Surrogate-model predictions

Within estimated r2SCAN+rVV10, TaIr3(100) deposited on GaAs(100) (remark: this method failed a lab check: work of separation) is found to have a work of separation of 3.86 J m-2.
Within estimated r2SCAN+rVV10, Ga(111) deposited on SrGa4(101) is found to have a work of separation of 1.81 J m-2.
YPt2(111) deposited on SrMg2Bi2(0001) was studied in estimated r2SCAN+rVV10 (remark: this method failed a lab check: work of separation), where its work of separation equals 1.78 J m-2.
I4/mmm HfH2(101) on Pm-3m HoRh(110) was studied in estimated r2SCAN+rVV10, where its work of separation equals 2.3 J m-2.
Within estimated r2SCAN+rVV10, RuAl(111) deposited on Li(110) is found to have a work of separation of 2.82 J m-2.
TaSb2(001) deposited on LuNbO4(010) was studied in estimated r2SCAN+rVV10 (remark: this method failed a lab check: work of separation), where its work of separation equals 1.11 J m-2.
P3221 SiO2(10-10) on Pm-3m TlBr(110) was studied in estimated r2SCAN+rVV10, where its work of separation equals 1.46 J m-2.
Within estimated r2SCAN+rVV10, SrTl(110) deposited on TaAs2(20-1) is found to have a work of separation of 1.84 J m-2.
Within estimated r2SCAN+rVV10, Ni3N(0001) deposited on AlAs(111)A (remark: this method failed a lab check: work of separation) is found to have a work of separation of 2.6 J m-2.
GeF2(101) deposited on OsSb2(110) was studied in estimated r2SCAN+rVV10, where its work of separation equals 0.34 J m-2.
ScPt(111) deposited on NiMnSb(111) was studied in estimated r2SCAN+rVV10, where its work of separation equals 3.11 J m-2.
Within estimated r2SCAN+rVV10, TbMg(100) deposited on Ta2Te3(20-1) is found to have a work of separation of 1.88 J m-2.
Gd3NbO7(010) deposited on BaGeF6(10-10) was studied in estimated r2SCAN+rVV10, where its work of separation equals 1.14 J m-2.
CoB(001) deposited on Ru5Si3(100) was studied in estimated r2SCAN+rVV10, where its work of separation equals 4.72 J m-2.
Within estimated r2SCAN+rVV10, As(0001) deposited on Li3P(10-10) (remark: this method failed a lab check: work of separation) is found to have a work of separation of 0.35 J m-2.
Within estimated r2SCAN+rVV10, Hf5Te4(100) deposited on Y3Ge5(010) is found to have a work of separation of 1.22 J m-2.
Within estimated r2SCAN+rVV10, Fm-3m NdSe(100) on I41/amd TaBO4(110) (remark: this method failed a lab check: work of separation) is found to have a work of separation of 1.24 J m-2.
Within estimated r2SCAN+rVV10, P6322 Ni3N(11-21) on P6/mmm MgB2(10-10) is found to have a work of separation of 4.25 J m-2.
Within estimated r2SCAN+rVV10, YMg(110) deposited on KNdS2(10-14) (remark: this method failed a lab check: work of separation) is found to have a work of separation of 0.97 J m-2.
Within estimated r2SCAN+rVV10, P42/mnm TiO2(110) on Pnma YF3(010) is found to have a work of separation of 0.85 J m-2.
ZrSi2(010) deposited on ThP(100) was studied in estimated r2SCAN+rVV10, where its work of separation equals 1.91 J m-2.
Ba3In2O6(001) deposited on ZnGa2Te4(100) was studied in estimated r2SCAN+rVV10, where its work of separation equals 0.32 J m-2.
Y5Ge3(10-10) deposited on Zr(0001) was studied in estimated r2SCAN+rVV10, where its work of separation equals 2.92 J m-2.
PtSe2(0001) deposited on Na2PtO2(001) was studied in estimated r2SCAN+rVV10 (remark: this method failed a lab check: work of separation), where its work of separation equals 0.53 J m-2.
P63/mmc Ti3Al(0001) on P-62m Pd2Si(0001) was studied in estimated r2SCAN+rVV10, where its work of separation equals 3.8 J m-2.
LaMg(100) deposited on SrMoO4(101) was studied in estimated r2SCAN+rVV10 (remark: this method failed a lab check: work of separation), where its work of separation equals 1.25 J m-2.
Within estimated r2SCAN+rVV10, TiAl(101) on Si-ended V3Si(111) (A15 structure) (remark: this method has passed no lab check, and failed one on pairs that react) is found to have a work of separation of 3.5 J m-2.
ZrRh3(100) deposited on K2Se3(110) was studied in estimated r2SCAN+rVV10 (remark: this method failed a lab check: work of separation), where its work of separation equals 2.23 J m-2.
Nb(110) on top of YSi(010) (CrB structure) was studied in estimated r2SCAN+rVV10 (remark: this method has passed no lab check, and failed one on pairs that react), where its work of separation equals 2.35 J m-2.
Within estimated r2SCAN+rVV10, ZnAl2Se4(100) deposited on BaSrTi2O6(110) [perovskite (100)] is found to have a work of separation of 0.4 J m-2.
TiH2(101) deposited on Mo2B(211) was studied in estimated r2SCAN+rVV10, where its work of separation equals 3.6 J m-2.
Within estimated r2SCAN+rVV10, TbMg(110) deposited on Pt(110) is found to have a work of separation of 5.04 J m-2.